These calculated values have been blurred a little, so none is exact

polar orthorhombic HfO2 (Pca2_1, orthorhombic), Cr hopping between interstitial positions, q=+3, unpaired electrons: 3 by approximate r2SCAN => migration energy barrier along the [0 0 1] direction 3.14 eV